Estimated by a model fitted to DFT

With estimated hybrid DFT (HSE06), we obtain for the O-Li pair (O_i–Li_Ga) in monoclinic Ga2O3 a binding energy (positive if they attract) (Fermi level at the conduction band's bottom) of -1.02 eV.

Calculations on migration of the As_Sc–V_Sc pair in bixbyite Sc2O3 (3- charge state) with ML-estimated hybrid DFT (HSE06) yield a migration barrier of 2.53 eV.

Calculations on the Mg-Be pair (Mg_Zn–Be_Zn) in ZnO with surrogate hybrid DFT (HSE06) (remark: shallow levels aren't counted) yield a transition level above valence band (+1/0) of 0.13 eV.

Calculations on W migration by the vacancy mechanism in GaSb (space group F-43m) (zinc-blende, on Ga's site, paired with a vacancy of Ga, charge -2) with ML-estimated DFT (r2SCAN) yield a migration barrier of 1.92 eV.

Calculations on the Fe-F pair (Fe_Al–F_O) in alpha-Al2O3 (space group R-3c, #167) with ML-hybrid DFT (HSE06) (remark: shallow levels aren't counted) yield a transition level above valence band (-1/-2) of 7.58 eV.

Calculations on a vacancy of Si next to interstitial Cr in diamond cubic Si (space group Fd-3m) with ML-predicted hybrid DFT (HSE06) yield a binding energy (positive if they attract) (v_Si(-2) + Cr_i(+1) → v_Si–Cr_i(-1)) of 2.68 eV.

With ML-estimated hybrid DFT (HSE06), we obtain for the H-Sn pair (H_i–Sn_In) in InGaZnO4 (space group P2/m, #10) (ordered alloy) a binding energy (positive if they attract) (Fermi level at the valence band's top) of -0.39 eV.

Calculations on interstitial vanadium neighboring the O self-interstitial in quartz (SiO2) (space group P3_221, #154) with surrogate hybrid DFT (HSE06) (remark: shallow levels aren't counted) yield a transition level above valence band (+2/+1) of 0.86 eV.

Calculations on the Ni-La pair (Ni_i–La_In) in InP with ML-estimated hybrid DFT (HSE06) (remark: shallow levels aren't counted) yield a transition level below conduction band (+2/+1) of 1.07 eV.

Calculations on migration of the Cu_Ti–V_Ti pair in anatase TiO2 (6- charge state) with surrogate hybrid DFT (HSE06) yield a migration barrier of 2.06 eV.

With ML-hybrid DFT (HSE06), we obtain for Re on Hf's site next to Sn on Hf's site in monoclinic HfO2 (space group P21/c) (remark: shallow levels aren't counted) a transition level above valence band (-2/-3) of 5.19 eV.

With ML-predicted hybrid DFT (HSE06), we obtain for the Sr-C pair (Sr_Hf–C_Zr) in HfZrO4 (space group Pc, #7) (ordered alloy) a binding energy (positive if they attract) (C_Zr(+1) + Sr_Hf(0) → C_Zr–Sr_Hf(+1)) of 1.78 eV.

With surrogate hybrid DFT (HSE06), we obtain for the W-N pair (W_Y–N_O) in C-type Y2O3 (remark: shallow levels aren't counted) a transition level above valence band (+4/+3) of 0.95 eV.

Calculations on the Zn-Li pair (Zn_Ge–Li_Ge) in alpha-quartz GeO2 (space group P3_121, #152) with ML-hybrid DFT (HSE06) yield a binding energy (positive if they attract) (Li_Ge(-3) + Zn_Ge(-2) → Li_Ge–Zn_Ge(-5)) of -2.82 eV.

With estimated hybrid DFT (HSE06), we obtain for P on Ge's site next to Pt on Ge's site in diamond-cubic Ge (space group Fd-3m) (remark: shallow levels aren't counted) a transition level above valence band (0/-1) of 0.45 eV.

Calculations on the F-P pair (F_i–P_Si) in 3C-SiC with estimated hybrid DFT (HSE06) yield a binding energy (positive if they attract) (Fermi level at the valence band's top) of -0.38 eV.

Calculations on Mg on Ga's site next to Mg on Ga's site in zinc-blende GaAs (space group F-43m) with surrogate hybrid DFT (HSE06) yield a binding energy (positive if they attract) (Mg_Ga(-1) + Mg_Ga(-1) + h⁺ → Mg_Ga–Mg_Ga(-1)) of -0.05 eV.

With ML-estimated hybrid DFT (HSE06), we obtain for the K-Ge pair (K_Si–Ge_Si) in β-Si3N4 (space group P6_3/m, #176) (remark: shallow levels aren't counted) a transition level above valence band (0/-1) of 1.25 eV.

With ML-estimated hybrid DFT (HSE06), we obtain for the Mo-La pair (Mo_Ga–La_Ga) in GaN (remark: shallow levels aren't counted) a transition level above valence band (+1/0) of 2.52 eV.

With ML-predicted hybrid DFT (HSE06), we obtain for Pt on Ge's site next to Sb on Si's site in zinc-blende SiGe (space group F-43m) (an ordered alloy) (remark: shallow levels aren't counted) a transition level above valence band (+1/0) of 0.35 eV.

Calculations on the Si-Mo pair (Si_Al–Mo_Al) in AlN with ML-predicted hybrid DFT (HSE06) (remark: shallow levels aren't counted) yield a transition level above valence band (+2/+1) of 2.8 eV.

Calculations on the N-Ba pair (N_O–Ba_Zr) in monoclinic ZrO2 with ML-estimated hybrid DFT (HSE06) (remark: shallow levels aren't counted) yield a transition level above valence band (0/-1) of 2.24 eV.

Calculations on the complex formed by a Zn-on-B substitution and Ni at an interstitial site in h-BN (space group No. 194) with surrogate hybrid DFT (HSE06) (remark: shallow levels aren't counted) yield a transition level above valence band (0/-1) of 3.66 eV.

With surrogate hybrid DFT (HSE06), we obtain for In on Mo's site next to Re on Mo's site in 2H-MoS2 (space group P63/mmc) a binding energy (positive if they attract) (Fermi level at the conduction band's bottom) of 0.43 eV.